Surrogate-model predictions

The P_O–Fe_Zr pair in m-ZrO2 was studied in estimated DFT-HSE06 (remark: shallow levels aren't counted), where its (2-/3-) defect level above the top of the valence band equals 3.79 eV.
The Si_C–Pd_C pair in 4H-SiC (P63mc, no. 186) was studied in ML-DFT-HSE06 (remark: shallow levels aren't counted), where its (2+/1+) defect level above the top of the valence band equals 0.77 eV.
The C_i–Si_Ge pair in argutite (GeO2) was studied in surrogate DFT-HSE06 (remark: shallow levels aren't counted), where its (4+/2+) defect level above the top of the valence band equals 1.37 eV.
Within estimated DFT-HSE06, Fe on Al's site next to Ta on Al's site in wurtzite AlN (P63mc) (remark: shallow levels aren't counted) is found to have a (0/1-) defect level above the top of the valence band of 4.83 eV.
Within ML-estimated DFT-HSE06, the P_Ga–C_Ga pair in cubic GaAs (remark: shallow levels aren't counted) is found to have a (1+/0) defect level above the top of the valence band of 1.28 eV.
Within ML-predicted DFT-HSE06, the Ni_i–O_P pair in zinc-blende GaP (F-43m, no. 216) (remark: shallow levels aren't counted) is found to have a (1+/1-) defect level above the top of the valence band of 1.35 eV.
The K_i–V_Si pair in low quartz (SiO2) was studied in ML-estimated DFT-HSE06 (remark: shallow levels aren't counted), where its (1+/0) defect level above the top of the valence band equals 2.05 eV.
Within ML-predicted DFT-HSE06, the V_Ga–V_Ga pair in beta-Ga2O3 (C2/m, no. 12) (remark: shallow levels aren't counted) is found to have a (0/2-) defect level above the top of the valence band of 1.9 eV.
Within ML-estimated DFT-HSE06, the Sn_Hf–Ni_Hf pair in o-HfO2 (Pca21, no. 29) (remark: shallow levels aren't counted) is found to have a (2+/1+) defect level above the top of the valence band of 0.34 eV.
Within ML-DFT-HSE06, the S_O–Cu_In pair in bixbyite In2O3 (Ia-3, no. 206) (remark: shallow levels aren't counted) is found to have a (0/2-) defect level above the top of the valence band of 2.41 eV.
Within ML-DFT-HSE06, the Si_Sn–Ga_Sn pair in cassiterite (SnO2) (remark: shallow levels aren't counted) is found to have a (0/1-) defect level above the top of the valence band of 1.15 eV.
Within ML-predicted DFT-HSE06, the Li_i–Cu_i pair in C (Fd-3m, no. 227) (remark: shallow levels aren't counted) is found to have a (1+/0) defect level above the top of the valence band of 2.76 eV.
Within surrogate DFT-HSE06, the Si_O–Al_Zn pair in wurtzite ZnO (P63mc, no. 186) (remark: shallow levels aren't counted) is found to have a (3+/1+) defect level above the top of the valence band of 0.45 eV.
The V_O–Si_O pair in InGaZnO4 (P2/m, no. 10) (ordered alloy structure) was studied in estimated DFT-HSE06 (remark: shallow levels aren't counted), where its (6+/4+) defect level above the top of the valence band equals 1.01 eV.
The O_Se–Mg_W pair in 2H-WSe2 was studied in ML-predicted DFT-HSE06 (remark: shallow levels aren't counted), where its (2-/3-) defect level above the top of the valence band equals 1.18 eV.
Within surrogate DFT-HSE06, the C_O–Br_O pair in HfSiO4 (I41/amd, no. 141) (remark: shallow levels aren't counted) is found to have a (0/1-) defect level above the top of the valence band of 3.51 eV.
The Fe_i–C_O pair in rhombohedral perovskite LaAlO3 was studied in ML-estimated DFT-HSE06 (remark: shallow levels aren't counted), where its (1+/0) defect level above the top of the valence band equals 3 eV.
The Sc_Sn–Li_Sn pair in alpha-SnO was studied in surrogate DFT-HSE06 (remark: shallow levels aren't counted), where its (0/2-) defect level above the top of the valence band equals 0.55 eV.
Within ML-DFT-HSE06, the F_N–C_Ga pair in wurtzite GaN (P63mc, no. 186) (remark: shallow levels aren't counted) is found to have a (1+/0) defect level above the top of the valence band of 3.17 eV.
Within estimated DFT-HSE06, the N_i–Ag_Si pair in Si-I (remark: shallow levels aren't counted) is found to have a (0/1-) defect level above the top of the valence band of 0.78 eV.
Within surrogate DFT-HSE06, the Zr_Be–Ba_Be pair in bromellite (BeO) (remark: shallow levels aren't counted) is found to have a (0/2-) defect level above the top of the valence band of 8.42 eV.
Within estimated DFT-HSE06, the Y_Mo–Be_Mo pair in molybdenite (MoS2) (P63/mmc, no. 194) (remark: shallow levels aren't counted) is found to have a (0/1-) defect level above the top of the valence band of 0.07 eV.
Within ML-DFT-HSE06, Ca on Mg's site next to N on O's site in MgO (Fm-3m) (remark: shallow levels aren't counted) is found to have a (1+/0) defect level above the top of the valence band of 1.11 eV.
The V_O–Ba_Si pair in sinoite (Si2N2O) was studied in ML-estimated DFT-HSE06 (remark: shallow levels aren't counted), where its (2+/1+) defect level above the top of the valence band equals 0.82 eV.
Within ML-estimated DFT-HSE06, the O_N–Be_Si pair in β-Si3N4 (remark: shallow levels aren't counted) is found to have a (1-/3-) defect level above the top of the valence band of 5.64 eV.
The Sn_Zr–Al_Si pair in ZrSiO4 (I41/amd, no. 141) was studied in ML-DFT-HSE06 (remark: shallow levels aren't counted), where its (1-/3-) defect level above the top of the valence band equals 5.35 eV.
Within surrogate DFT-HSE06, the Li_Al–Be_Al pair in alpha-Al2O3 (remark: shallow levels aren't counted) is found to have a (2-/3-) defect level above the top of the valence band of 2.56 eV.
Within ML-DFT-HSE06, the Ge_Sc–F_O pair in cubic Sc2O3 (Ia-3, no. 206) (remark: shallow levels aren't counted) is found to have a (0/2-) defect level above the top of the valence band of 5.12 eV.
The Mo_B–C_N pair in h-BN was studied in ML-predicted DFT-HSE06 (remark: shallow levels aren't counted), where its (2+/1+) defect level above the top of the valence band equals 1.31 eV.
Cd on La's site next to Se on O's site in hexagonal La2O3 (P-3m1) was studied in estimated DFT-HSE06 (remark: shallow levels aren't counted), where its (3+/1+) defect level above the top of the valence band equals 1.31 eV.
The Cu_Y–C_O pair in C-type Y2O3 was studied in estimated DFT-HSE06 (remark: shallow levels aren't counted), where its (6+/5+) defect level above the top of the valence band equals 0.33 eV.